# A fitted model's guesses for real and hypothetical materials (not calculations)

Sc2Al4Zn3N8(100) (P1); ML-r²SCAN; surface formation energy 1.75 J m-2
HHf2S4(310) (Fd-3m); ML-r2SCAN+rVV10; surface formation energy 0.57 J m-2
CaCuO2(010) (Cmcm); ML-r2SCAN+U; surface formation energy 0.85 J m-2
Y3Ga3BiSe3S2 (C2/m), (20-1) surface; ML-r²SCAN; surface formation energy 0.39 J m-2
SrTc2S6O2 (Cm), (010) surface; ML-r²SCAN; surface formation energy 0.53 J m-2
Sc4NiRh2Pt (R-3m), (01-12) surface; ML-r²SCAN; surface formation energy 1.58 J m-2
Tl2Si2S5(001) (C2/c); ML-r²SCAN; surface formation energy 0.11 J m-2
ThAg3Fe4(001) (P4mm); ML-r²SCAN; surface formation energy 0.97 J m-2
NdPdSb2(001) (P4/nmm); ML-r²SCAN; surface formation energy 0.79 J m-2
Nd2Ir3Pd (R-3m), (0001) surface; ML-r²SCAN; surface formation energy 1.66 J m-2
CrAl4 (R-3m), (10-14) surface; ML-r²SCAN; surface formation energy 1.26 J m-2
Ba9In6As4P6(33-1) (Cm); ML-r²SCAN; surface formation energy 0.57 J m-2
Mg2NiGa4(211) (I4/mmm); ML-r²SCAN; surface formation energy 0.92 J m-2
Mg3GeN3(07-72) (R-3); ML-r²SCAN; surface formation energy 1.21 J m-2
CaZnSi(11-22) (P-6m2); ML-r²SCAN; surface formation energy 1.02 J m-2
Ag2Hg3Ga2S2O6(001) (P-1); ML-r²SCAN; surface formation energy 0.31 J m-2
CsRb2Ge2Cl7 (C2/m), (40-1) surface; ML-r2SCAN+rVV10; surface formation energy 0.20 J m-2
Ca3CuNi4(SO4)8(100) (P-1); ML-r2SCAN+U; surface formation energy 0.52 J m-2
Hf3Sm2Si4(210) (P41212); ML-r²SCAN; surface formation energy 1.80 J m-2
TaV2N5(023) (Cmcm); ML-r²SCAN; surface formation energy 0.97 J m-2
LiIrSi2O6(001) (C2/c); ML-r²SCAN; surface formation energy 1.57 J m-2
TlGdMo2O8(110) (Ama2); ML-r²SCAN; surface formation energy 0.44 J m-2
SrCuZn3(010) (Cmcm); ML-r²SCAN; surface formation energy 0.83 J m-2
AgZn5Al(110) (C2/c); ML-r²SCAN; surface formation energy 0.79 J m-2
KFe4B4 (I4/m), (100) surface; ML-r²SCAN; surface formation energy 1.25 J m-2
Al6N (C2/m), (201) surface; ML-r²SCAN; surface formation energy 0.92 J m-2
Nd3InSe6 (Cmc21), (021) surface; ML-r2SCAN+rVV10; surface formation energy 0.64 J m-2
H24C19O15(010) (Cc); ML-r²SCAN; surface formation energy 0.18 J m-2
YbNi2Ge2(001) (I4/mmm); ML-r²SCAN; surface formation energy 1.38 J m-2
TiCu4Al8(110) (I4/mmm); ML-r²SCAN; surface formation energy 1.39 J m-2
Tb2CI2(01-14) (P-3m1); ML-r2SCAN+rVV10; surface formation energy 0.35 J m-2
MnIn14NiBi7As13(71-2) (Cm); ML-r²SCAN; surface formation energy 0.48 J m-2